ML-r2SCAN+U gives Ba2EuPuO6 (P21/c) a hole effective mass of 5 m_0.
ML-DFT (r2SCAN) gives RaLa5F17 (Cm) a hole effective mass of 8 m_0.
ML-DFT (r2SCAN) predicts that Y3AlGa2N6 (Pna21) has a hole effective mass of 1.6 m_0.
ML-DFT (r2SCAN) predicts that Rb2S2O3·H2O (C2/m) has a hole effective mass of 8 m_0.
ML-r2SCAN+rVV10 predicts that Ba4Na3Li3Sn5Te17 (C2/c) has a hole effective mass of 1.3 m_0.
ML-r2SCAN, averaged at 300 K, over all directions predicts that Fr4TeO5 (P-1) has a direction-averaged hole mass of 9 m_0.
ML-r2SCAN+U+rVV10 predicts that NaNpTlWCl9 (P-31c) has a hole effective mass of 9 m_0.
ML-DFT (r2SCAN) gives ordered Ba0.5Ca0.5Cl2 (P4/mmm) a hole effective mass of 1.6 m_0.
ML-r2SCAN+rVV10, averaged at 300 K predicts that TaVAg2S6 (P-1) has a direction-averaged hole mass of 1.0 m_0.
ML-r2SCAN+U predicts that Bi2LaPO6 (P-3m1) has a hole effective mass of 1.1 m_0.
ML-r2SCAN+rVV10 predicts that O5H6Br2N2 (Cmce) has a hole effective mass of 4 m_0.
ML-r2SCAN+rVV10 gives Ge13H13IS3 (P-1) a hole effective mass of 1.8 m_0.